Estimates from a network trained on simulations for known or invented materials (not first-principles results):

1. Bi2SiO5 (space group Cmc21), Cl on O's site: ML-HSE06 hybrid DFT (remark: further charges may be stable) ε(+/0) − E$_{v}$ 3.97 eV
2. GaP/In$_{0.5625}$Al$_{0.4375}$As$_{0.0625}$P$_{0.9375}$, (110) orientation, at the in-plane lattice constant of Al$_{0.9375}$Ga$_{0.0625}$P: ML-HSE06 + SOC (remark: this method failed a lab check) CBM of In$_{0.5625}$Al$_{0.4375}$As$_{0.0625}$P$_{0.9375}$ relative to GaP -0.56 eV
3. crystalline ReTa in contact with a-ZrO$_{2}$: ML-r2SCAN meta-GGA (remark: a learned potential made the glass; this method failed a lab check) effective metal work function 3.84 eV
4. Ti$_{2}$AlNb$_{2}$ (space group R$\bar{3}$m, No. 166), (0001) face: ML-GGA-PBEsol E$_{vac}$ − E$_{F}$ 4.00 eV
5. Cu$_{5}$Zn$_{2}$Al$_{2}$ (space group C2/m, No. 12): ML-r2SCAN meta-GGA plasma frequency 7.47 eV
6. Hg$_{3}$TiS$_{2}$F$_{6}$ (space group P$\bar{3}$m1, No. 164): ML-r²SCAN+U+rVV10 electron band mass 0.97 m_0
7. Sn(SeCN)F (space group Pnma, No. 62): ML-r²SCAN and r²SCAN+rVV10 optical dielectric constant 4.34
8. Au2Bi on SiGe(001): ML-r2SCAN meta-GGA interfacial energy γ 0.38 J m-2
9. monolayer Sb$_{2}$Te$_{3}$/Re(10$\bar{1}$0): ML-r²SCAN+rVV10 unrelaxed work of separation W$_{sep}$ 3.46 J m-2
10. Bi$_{4}$H$_{2}$S$_{6}$O$_{19}$ (space group P2$_{1}$/c, No. 14), $\mathrm{N_{O}}$, in the growth environment that most promotes this defect: ML-r²SCAN with HSE06 band edges (remark: further charges may be stable) ΔH$_{f}$ (E$_{F}$ = E$_{VBM}$ + E$_{g}$/2) 2.59 eV
11. aluminum vanadate (AlVO$_{4}$) (space group P$\bar{1}$, No. 2), $\mathrm{Fe_{V}}$: ML-r²SCAN with HSE06 band edges (remark: further charges may be stable) ε(0/-) − E$_{v}$ 2.72 eV
12. α-lithium oxide, vanadium replacing Li: ML-HSE06 hybrid DFT (remark: further charges may be stable) ε(+/0) − E$_{v}$ 4.98 eV